Machine-learning estimates, not calculations

α-Al2O3, Mn_Al-Y_Al complex by surrogate HSE06 -> stabilization energy of the pair in Mn_Al(+1) + Y_Al(0) → Mn_Al–Y_Al(+1) 0.26 eV